Machine-learning estimates, not calculations

Within estimated r²SCAN+rVV10, the cubic BaF$_{2}$(111)/hexagonal Nd$_{2}$O$_{3}$(0001) interface is found to have an ideal work of separation (W$_{sep}$) of 0.69 J/m2. the orthorhombic Ru$_{2}$Si(010)/cubic TiIr$_{3}$(110) interface was studied in estimated r²SCAN+rVV10, where its ideal work of separation (W$_{sep}$) equals 5.21 J/m2. the hexagonal InGaO$_{3}$(11-20)/tetragonal Pb$_{2}$ZrTiO$_{6}$(110) [perovskite (100)] interface was studied in estimated r²SCAN+rVV10, where its ideal work of separation (W$_{sep}$) equals 2.03 J/m2. Within estimated r²SCAN+rVV10, P-3m1 HfTe2(0001) on Fdd2 Ba3P4(010) (remark: this method failed a lab check: work of separation) is found to have an ideal work of separation (W$_{sep}$) of 0.5 J/m2. the cubic ZrB$_{12}$(100)/body-centered tetragonal In(001) interface was studied in estimated r²SCAN+rVV10, where its ideal work of separation (W$_{sep}$) equals 2.03 J/m2. Within estimated r²SCAN+rVV10, the fcc Pt(100)/tetragonal TaAs(101) interface is found to have an ideal work of separation (W$_{sep}$) of 4.52 J/m2. Within estimated r²SCAN+rVV10, the orthorhombic InS(010)/orthorhombic CaCl$_{2}$(110) interface is found to have an ideal work of separation (W$_{sep}$) of 0.65 J/m2. the cubic TaIr$_{3}$(100)/monoclinic Ni$_{3}$Sn$_{4}$(001) interface was studied in estimated r²SCAN+rVV10, where its ideal work of separation (W$_{sep}$) equals 3.85 J/m2.